Surrogate-model predictions (not calculations)

MgAg2GeO4 [I-4], N_O by ML-DD-RSH-CAM (remark: further charges may be stable) => transition level above valence band (0/-1) 2.6 eV
Rb2PtC4N4 [Imma], H_i by ML-r2SCAN with HSE06 band edges (remark: further charges may be stable) => transition level above valence band (0/-1) 2.9 eV
palmierite-type Ba3P2O8, N_O by ML-HSE06 (remark: further charges may be stable) => transition level above valence band (0/-1) 2.8 eV
AlTlGeS3 [P2_1/m], N_S by ML-r2SCAN with HSE06 band edges (remark: further charges may be stable) => transition level above valence band (0/-1) 0.0 eV
BaBe2Si2O7 [Pmn21], Zn on O's site by ML-r2SCAN with HSE06 band edges (remark: further charges may be stable) => transition level above valence band (0/-1) 5.3 eV
Zn3MgO4 [Cm], Ni_Mg by ML-DD-RSH-CAM (remark: further charges may be stable) => transition level above valence band (0/-1) 4.9 eV
monazite-type VLaO4, Si_V by ML-r2SCAN with HSE06 band edges (remark: further charges may be stable) => transition level above valence band (0/-1) 1.3 eV
CaP2O6 [Cc], F_O by ML-r2SCAN with HSE06 band edges (remark: further charges may be stable) => transition level above valence band (0/-1) 4.4 eV